Estimated by a model fitted to DFT

At the ML-predicted r²SCAN+rVV10 level, Fm-3m Co2FeSi(111) on Cmcm Pd3Te2(110) shows a work of separation of 3.28 J/m².

According to ML-predicted r²SCAN+rVV10, rhombohedral MoB2(01-12)/hexagonal Ru(0001) has a work of separation of 4.15 J/m².

According to ML-predicted r²SCAN+rVV10, Imm2 Cu2SnTe3(010) on Pm-3m TbMg(100) has a work of separation of 2.45 J/m².

According to ML-predicted r²SCAN+rVV10, trigonal CaCd2Sb2(01-11)/cubic C(111) has a work of separation of 2.23 J/m².

According to ML-predicted r²SCAN+rVV10, the interface between Au(111) and orthorhombic perovskite-structured LaGaO3(120) (remark: this method failed a lab check: a work of adhesion's change between two substrates) has a work of separation of 0.87 J/m².

At the ML-predicted r²SCAN+rVV10 level, trigonal Ge2As2Te5(0001)/cubic Rb2PtCl6(111) shows a work of separation of 0.29 J/m².

At the ML-predicted r²SCAN+rVV10 level, the interface between Cu(001) and fluorite-structured CeO2(110) (remark: this method failed a lab check: a work of adhesion's change between two substrates) shows a work of separation of 1.3 J/m².

According to ML-predicted r²SCAN+rVV10, cubic VN(100)/tetragonal ZrSiS(001) has a work of separation of 0.71 J/m².

At the ML-predicted r²SCAN+rVV10 level, P6/mmm YCo5(10-10) on I4/mcm Ta2B(101) shows a work of separation of 5.32 J/m².

According to ML-predicted r²SCAN+rVV10, Fm-3m Pb(111) on Cmcm YGe3(001) has a work of separation of 1.15 J/m².

According to ML-predicted r²SCAN+rVV10, cubic HfO2(110)/cubic ZrO2(110) has a work of separation of 3.7 J/m².

According to ML-predicted r²SCAN+rVV10, Fd-3m ZnAl2O4(100) on I41/a BaMoO4(001) has a work of separation of 1.92 J/m².